A fitted model's guesses for possibly hypothetical materials (not first-principles results):

monoclinic Mg$_5$Mn$_2$Zn$_3$Br$_{20}$ (P2$_1$/c, #14) was studied in ML-DFT-r2SCAN, where its electronic permittivity by r2SCAN equals 3.4.

Within ML-r2SCAN+U+rVV10, monoclinic MnFe$_2$Br$_8$ (C2/m, #12) is found to have a mean electron effective mass of 15 electron masses.

Within ML-r2SCAN+rVV10 with HSE06 band edges, the cubic BP(110)/rhombohedral InBO$_3$(10$\bar{1}$1) interface is found to have a valence offset (film less substrate) of 3.1 eV.

orthorhombic Y$_2$Sc$_3$Si$_2$Ge$_3$C$_{14}$ (Cmcm, #63) was studied in ML-DFT-r2SCAN, where its formation energy equals -0.3 eV per atom.

Within ML-r2SCAN, quasi-harmonic to first order, monoclinic La$_4$Pd$_3$Au$_5$ (Pm, #6) is found to have a mean linear thermal expansion at 300 K by r2SCAN of 14 10⁻⁶/K.

Ba3FeVO7 (I4mm) was studied in ML-r2SCAN+U, where its hole mass equals 1.5 m_e.

Within ML-r2SCAN+rVV10, the (11-20) surface of Na2InSbS4 (R-3m) is found to have a surface energy of 0.5 J/m².

The point defect $\mathrm{Ga_{Ge}}$ in tetragonal BeZnGe$_2$As$_4$ (I$\bar{4}$, #82) was studied in ML-DFT-HSE06 (remark: further charges may be stable), where its transition level above valence band (0/-1) equals 0.0 eV.

Within ML-DFT-r2SCAN, monoclinic LaZrF$_7$ (P2$_1$, #4) (remark: without LO-TO splitting) is found to have a highest zone-center phonon frequency of 620 cm⁻¹.

The neutral point defect $\mathrm{Va_{Mn}}$ in cubic Co$_3$MnS$_4$ (P$\bar{4}$3m, #215) (Mn-rich limit) was studied in ML-DFT-r2SCAN, where its formation energy equals 2.5 eV.

The (10$\bar{1}$0) surface plane of hexagonal Na$_2$Se$_2$ (P6$_3$/mmc, #194) was studied in ML-r2SCAN+rVV10, where its surface energy equals 0.4 J/m².

rhombohedral ordered Cs$_{0.625}$Rb$_{0.375}$F (R$\bar{3}$m, #166) was studied in ML-r2SCAN, quasi-harmonic to first order, where its mean linear thermal expansion at 300 K by r2SCAN equals 30 10⁻⁶/K.

The (111) surface plane of cubic RuSi (P2$_1$3, #198) was studied in ML-RPBE, where its adsorption energy of C by RPBE equals 2.4 eV.

GaAs0.6875P0.3125/In0.25Al0.5625Ga0.1875As0.875Sb0.125 on In0.375Al0.625As(001) was studied in ML-HSE06 + spin-orbit coupling (remark: this method failed a lab check), where its electron barrier from the first layer into the second equals 0.2 eV.

AlN(10$\bar{1}$0) contacted by Zr$_2$Ag was studied in ML-DFT-r2SCAN, where its interface energy equals 1.4 J/m².

Within ML-r2SCAN+rVV10, amorphous Sn58S22Ga20 oxide (remark: a learned potential made the glass) is found to have a Young's modulus of 95 GPa.

Within ML-r2SCAN+rVV10, I-42d ZnSiAs2(110) on P63mc GaN(0001)A (remark: this method failed a lab check) is found to have a work of separation of 1.9 J/m².

Within ML-r2SCAN+rVV10, the (103) surface of Ga2TeSe2 (I41md) is found to have an ionization potential of 5.6 eV.

the amorphous Tm$_2$O$_3$/monolayer MoS$_2$ interface was studied in ML-r2SCAN with hybrid band edges (remark: a learned potential made the glass; this method failed a lab check; 4f levels left out), where its electron barrier equals 3.3 eV.

glassy Hf$_{19.6}$Si$_{9.5}$Nb$_{3.6}$O$_{67.3}$ was studied in ML-r2SCAN+rVV10 (remark: a learned potential made the glass), where its density equals 6.6 g/cm³.

Pm3DyMnCu2 (P31m) was studied in ML-DFT-r2SCAN, where its bulk modulus equals 50 GPa.

GaN(0001) contacted by LaPd$_3$ was studied in ML-r2SCAN with HSE06 band edges (remark: this method failed a lab check), where its electron barrier equals 1.0 eV.

The point defect $\mathrm{Mg_{In}}$ in tetragonal AgMg$_2$InTe$_4$ (I$\bar{4}$2m, #121) was studied in ML-r2SCAN+rVV10 with HSE06 band edges (remark: further charges may be stable), where its transition level above valence band (0/-1) equals 0.2 eV.

Within ML-r2SCAN+rVV10, cubic KTaO$_3$(110) on top of orthorhombic Ca$_3$AsN(100) (remark: this method failed a lab check) is found to have a work of separation of 1.0 J/m².